Approximate values from a learned model for known or invented materials

InTm3S6 (space group Pnnm, no. 58) | ML-r²SCAN shifted to the HSE06 gap | onset of direct absorption at 1 per μm: 2.44 eV